{"formula": "Cu3Au(111) in contact with HfO2(−111) (baddeleyite type)", "xc": "ML-r²SCAN+rVV10", "remark": "this method failed a lab check", "interface separation energy [J/m²]": 0.9}
{"formula": "Fe(110) in contact with SnO2-terminated cubic perovskite-type BaSnO3(001)", "xc": "ML-r²SCAN+rVV10", "remark": "this method failed a lab check", "interface separation energy [J/m²]": 2.3}
{"formula": "TiN(001) in contact with V-terminated aluminium diboride-type VB2(0001)", "xc": "ML-r²SCAN+rVV10", "remark": "this method failed a lab check", "interface separation energy [J/m²]": 3.2}
{"formula": "Sn(100) in contact with orthorhombic perovskite-type NaTaO3(001)", "xc": "ML-r²SCAN+rVV10", "remark": "this method failed a lab check", "interface separation energy [J/m²]": 0.5}
{"formula": "Li(110) on Sc2Si2O7(110) (thortveitite structure)", "xc": "ML-r²SCAN+rVV10", "remark": "this method failed a lab check", "interface separation energy [J/m²]": 1.0}
{"formula": "Pb(111) in contact with molybdenum disilicide-type WSi2(110)", "xc": "ML-r²SCAN+rVV10", "remark": "this method failed a lab check", "interface separation energy [J/m²]": 1.5}
{"formula": "Be(0001) on TaB(111) (CrB structure)", "xc": "ML-r²SCAN+rVV10", "remark": "this method failed a lab check", "interface separation energy [J/m²]": 3.8}
{"formula": "Sn(100) in contact with orthorhombic perovskite-type LaScO3(100)", "xc": "ML-r²SCAN+rVV10", "remark": "this method failed a lab check", "interface separation energy [J/m²]": 0.8}
{"formula": "Tl(0001) in contact with tungsten carbide-type MoC(10−11)", "xc": "ML-r²SCAN+rVV10", "remark": "this method failed a lab check", "interface separation energy [J/m²]": 1.7}
{"formula": "TiN(001) in contact with N-terminated antiperovskite-type Ti3AlN(111)", "xc": "ML-r²SCAN+rVV10", "remark": "this method failed a lab check", "interface separation energy [J/m²]": 2.2}
{"formula": "Sb(0001) in contact with Co-terminated FeSi-type CoSi(111)", "xc": "ML-r²SCAN+rVV10", "remark": "this method failed a lab check", "interface separation energy [J/m²]": 1.3}
{"formula": "Ru(0001) in contact with rhombohedral MoB2-type MoB2(10−14)", "xc": "ML-r²SCAN+rVV10", "remark": "this method failed a lab check", "interface separation energy [J/m²]": 4.4}
{"formula": "In(101) on B-ended ScB2(11−21) (aluminium diboride structure)", "xc": "ML-r²SCAN+rVV10", "remark": "this method failed a lab check", "interface separation energy [J/m²]": 1.9}
{"formula": "Ca(111) on MgF2(100) (rutile structure)", "xc": "ML-r²SCAN+rVV10", "remark": "this method failed a lab check", "interface separation energy [J/m²]": 0.6}
{"formula": "Ca(001) on MoO3(100) (molybdite structure)", "xc": "ML-r²SCAN+rVV10", "remark": "this method failed a lab check", "interface separation energy [J/m²]": 3.7}
{"formula": "Ag(111) in contact with Ca-terminated orthorhombic perovskite-type CaTiO3(010)", "xc": "ML-r²SCAN+rVV10", "remark": "this method failed a lab check", "interface separation energy [J/m²]": 0.7}
{"formula": "RuAl(110) in contact with X1 oxyorthosilicate-type La2SiO5(−101)", "xc": "ML-r²SCAN+rVV10", "remark": "this method failed a lab check", "interface separation energy [J/m²]": 1.2}
{"formula": "V(110) in contact with ruthenium diboride-type OsB2(110)", "xc": "ML-r²SCAN+rVV10", "remark": "this method failed a lab check", "interface separation energy [J/m²]": 5.5}
{"formula": "CuPd(110) in contact with cubic perovskite-type KMgF3(110)", "xc": "ML-r²SCAN+rVV10", "remark": "this method failed a lab check", "interface separation energy [J/m²]": 0.6}
{"formula": "Sb(0001) in contact with CuAl2-type W2B(101)", "xc": "ML-r²SCAN+rVV10", "remark": "this method failed a lab check", "interface separation energy [J/m²]": 2.2}
{"formula": "Pd(001) on SnO(001) (litharge structure)", "xc": "ML-r²SCAN+rVV10", "remark": "this method failed a lab check", "interface separation energy [J/m²]": 2.4}
{"formula": "NiAl(110) in contact with thortveitite-type Sc2Si2O7(110)", "xc": "ML-r²SCAN+rVV10", "remark": "this method failed a lab check", "interface separation energy [J/m²]": 0.7}
{"formula": "Fe(110) in contact with Ti-terminated 211 MAX-type Ti2SnC(0001)", "xc": "ML-r²SCAN+rVV10", "remark": "this method failed a lab check", "interface separation energy [J/m²]": 4.8}
{"formula": "Ag(001) in contact with rock salt-type HfC(001)", "xc": "ML-r²SCAN+rVV10", "remark": "this method failed a lab check", "interface separation energy [J/m²]": 1.7}